Surrogate-model predictions

Within ML-estimated hybrid DFT (HSE06), a Cu dopant on a Si site next to the Cu interstitial in quartz (SiO2) [P3_221] is found to have an E_b ((Cu_Si-Cu_i)⁻² from Cu_Si⁻³ + Cu_i⁺¹, positive means attraction) of 3.63 eV.

A vacancy of O next to a vacancy of O in monoclinic ZrO2 [P21/c] was studied in ML-hybrid DFT (HSE06), where its E_b ((Vac_O-Vac_O)⁰ from Vac_O⁰ + Vac_O⁰, positive means attraction) equals 0.12 eV.

Within ML-predicted hybrid DFT (HSE06), a Ca dopant on an Al site next to a Sn dopant on an Al site in wurtzite AlN is found to have an E_b (neutral defects, positive means attraction) of 4.2 eV.

Within ML-predicted hybrid DFT (HSE06), Al on Si's site next to interstitial N in 4H-SiC [P63mc] (remark: shallow levels aren't counted) is found to have a (+1/+2) defect level above the top of the valence band of 0.15 eV.

Within estimated hybrid DFT (HSE06), Se on Te's site next to a vacancy of Cd in zinc-blende CdTe [F-43m] (remark: shallow levels aren't counted) is found to have a (−2/0) defect level above the top of the valence band of 0.6 eV.

Within ML-predicted hybrid DFT (HSE06), a Hf dopant on an In site next to the C interstitial in bixbyite In2O3 [Ia-3] is found to have an E_b (n-type limit, E_F = E_c, positive means attraction) of 0.31 eV.

A P dopant on a Hf site next to a Si dopant on a Hf site in monoclinic HfO2 was studied in ML-estimated hybrid DFT (HSE06), where its E_b (Fermi level at the host's own trapped hole's level, positive means attraction) equals 0.83 eV.

A N antisite on the B site next to a Si dopant on a N site in h-BN was studied in ML-predicted hybrid DFT (HSE06), where its E_b ((N_B-Si_N)⁺¹ from N_B⁰ + Si_N⁺¹, positive means attraction) equals 4.33 eV.

Within ML-predicted hybrid DFT (HSE06), a F dopant on a S site next to a Re dopant on a Mo site in 2H-MoS2 [P6_3/mmc] (remark: shallow levels aren't counted) is found to have a (−1/0) defect level above the top of the valence band of 1.39 eV.

An As dopant on a Sn site next to an Y dopant on a Sn site in rutile SnO2 [P4_2/mnm] was studied in ML-predicted hybrid DFT (HSE06), where its E_b ((As_Sn-Y_Sn)⁺² from As_Sn⁺¹ + Y_Sn⁺¹, positive means attraction) equals 0.35 eV.

A Sc dopant on a Ge site next to the N interstitial in rutile GeO2 [P4_2/mnm] was studied in ML-predicted hybrid DFT (HSE06) (remark: shallow levels aren't counted), where its (−1/0) defect level above the top of the valence band equals 2.4 eV.

A Si antisite on the Hf site next to a Sn dopant on a Hf site in hafnon (HfSiO4) was studied in surrogate hybrid DFT (HSE06) (remark: shallow levels aren't counted), where its (+1/+2) defect level above the top of the valence band equals 0.32 eV.

Within ML-estimated hybrid DFT (HSE06), a Cd dopant on an Y site next to a Cd dopant on an Y site in cubic Y2O3 [Ia-3] is found to have an E_b ((Cd_Y-Cd_Y)⁻¹ from Cd_Y⁻¹ + Cd_Y⁰, positive means attraction) of 0.43 eV.

A Nb dopant on an Al site next to the Cu interstitial in θ-Al2O3 was studied in ML-estimated hybrid DFT (HSE06), where its E_b ((Nb_Al-Cu_i)⁺² from Nb_Al⁺¹ + Cu_i⁺¹, positive means attraction) equals -0.13 eV.

Within ML-hybrid DFT (HSE06), the Fe interstitial next to a Si interstitial in diamond cubic Si (remark: shallow levels aren't counted) is found to have a (−1/0) defect level above the top of the valence band of 1.1 eV.

Within ML-predicted DFT (r2SCAN), vanadium migration by the interstitial mechanism in SiGe [F-43m] (ordered zinc-blende, charge 0) is found to have a migration barrier of 1.45 eV.